Surrogate-model predictions for known or invented materials (not calculations):

Calculations on Rb2Sr2GeNb2O10(103) surface (space group I4mm, tetragonal) with ML-r2SCAN meta-GGA yield an ionization energy of 4.97 eV.
Calculations on SnK2IF5 (space group P4/nmm, tetragonal) with ML-r2SCAN meta-GGA yield an energy of formation of -2.62 eV/atom.